# Output of a DFT surrogate for possibly hypothetical materials

La₃Cu₄Y₇ (C2/m); ML-r2SCAN meta-GGA; R(650 nm): 60.2 %
YPd2Au2 (C2/m); ML-r2SCAN meta-GGA; R(650 nm): 49.7 %